Wherever a method is named below, the value is a machine-learned estimate of what it would give, not a calculation or measurement. Some random noise has been added.

Checked the ML-predicted HSE06 association energy (energy released on pairing, with all species neutral) for a pair of adjacent defects in SiGe (F-43m) comprising the W_i defect and N at an interstitial site and got 1.26 eV.
Result for the 1NN complex of substitutional Sc on the Ge site with an extra Al atom between lattice sites in SiGe (remark: all defects neutral), ML-predicted HSE06 level, pairwise binding energy: 4.0 eV.
The ML-predicted HSE06 value of the neutral binding energy (referenced to the two isolated neutral defects, positive if pairing is favoured) for the nearest-neighbour configuration of substitutional P and the Ba-on-Si substitution in silicon is 2.1 eV.
The neutral-pair binding energy for an interstitial Na atom with Nb on the Ge sublattice as its nearest neighbour in SiGe, ordered as zinc blende (the real alloy is random), according to ML-predicted HSE06, is 0.4 eV.
[ML-predicted HSE06] The defect-defect binding energy for an interstitial Ru atom in the first coordination shell of La on the Si sublattice in SiGe, ordered as zinc blende (the real alloy is random) (remark: all defects neutral) is about 2.04 eV.
Within the ML-predicted HSE06 approximation, the neutral-pair binding energy (positive when the pair is more stable than its separate neutral parts) for substitutional Pt and Co occupying one Si site side by side in Si (Fd-3m) takes the value 0.53 eV.
According to ML-predicted HSE06, the binding energy (neutral pair relative to its separate neutral parts, positive if bound) for a complex of the Li interstitial and the Nb_i defect at nearest-neighbour separation in SiGe (F-43m) equals 0.8 eV.
In ML-predicted HSE06, the binding energy (drop in energy from two distant neutral defects to one neutral pair) associated with substitutional Cd on the Si site directly beside As at a site normally held by Si in silicon is 1.6 eV.
